Surrogate-model predictions

Formula & Functional & Remark & Ideal work of separation (W_sep) [J/m²] \\
\hline
Cs2GeF6(110)/SnTe(110) junction & estimated r²SCAN+rVV10 & - & 0.26 \\
TaRu(101)/IrO2(100) junction & estimated r²SCAN+rVV10 & - & 5.21 \\
Ta(100)/As2Te3(100) junction & estimated r²SCAN+rVV10 & this method failed a lab check: work of separation & 3.63 \\
Fd-3m MgCu2(110) on P4/nmm LaSF(001) & estimated r²SCAN+rVV10 & this method failed a lab check: work of separation & 1.28 \\
BaNb4O6(001)/TiAl(101) junction & estimated r²SCAN+rVV10 & - & 1.8 \\
Ir2P(111)/FePt(101) junction & estimated r²SCAN+rVV10 & - & 3.2 \\
ε-GaSe(0001)/ZrS2(0001) junction & estimated r²SCAN+rVV10 & - & 0.3 \\
PrB6(111)/CaSnF6(01-12) junction & estimated r²SCAN+rVV10 & this method failed a lab check: work of separation & 0.88 \\
MoSe2(0001)/Al5C3N(0001) junction & estimated r²SCAN+rVV10 & - & 0.6 \\
cubic C(111)/CuCl(111)A junction & estimated r²SCAN+rVV10 & - & 1.05 \\
ZrNi3(10-10)/FeCo(110) junction & estimated r²SCAN+rVV10 & - & 4.27 \\
P4/mmm FeNi(101) on P3121 AlPO4(0001) & estimated r²SCAN+rVV10 & this method failed a lab check: work of separation & 1.7 \\
Nb3B2(100)/Cu2SiSe3(010) junction & estimated r²SCAN+rVV10 & this method failed a lab check: work of separation & 2.61 \\
t-HfO2(100)/Ba3MgNb2O9(11-20) junction & estimated r²SCAN+rVV10 & - & 1.78 \\
Pmn21 WTe2(001) on Pna21 CdP2(100) & estimated r²SCAN+rVV10 & this method failed a lab check: work of separation & 0.33 \\
VIr3(100)/Ir(110) junction & estimated r²SCAN+rVV10 & - & 6.31 \\